# Output of a DFT surrogate for real and hypothetical materials

- VPdSe5 (#63): ML-PBEsol+U (remark: without LO-TO splitting) highest optical phonon frequency at Γ 309 1/cm
- barium indium tantalate (#160): ML-DFT-r2SCAN (remark: without LO-TO splitting) highest optical phonon frequency at Γ 826 1/cm
- TaCrSe5 (#121): ML-r2SCAN+rVV10 (remark: without LO-TO splitting) highest optical phonon frequency at Γ 297 1/cm
- pyrochlore Pt2Tl2O7: ML-DFT-HSE06 (remark: without LO-TO splitting) highest optical phonon frequency at Γ 718 1/cm
- NdScO3 (Pnma): ML-DFT-r2SCAN (remark: without LO-TO splitting) highest optical phonon frequency at Γ 672 1/cm
- CeBaN2 (#166): ML-r2SCAN+U (remark: without LO-TO splitting) highest optical phonon frequency at Γ 466 1/cm
- MnLi2GeO4 (#7): ML-r2SCAN+U (remark: without LO-TO splitting) highest optical phonon frequency at Γ 744 1/cm
- V9AlNd2O22 (#148): ML-DFT-r2SCAN (remark: without LO-TO splitting) highest optical phonon frequency at Γ 867 1/cm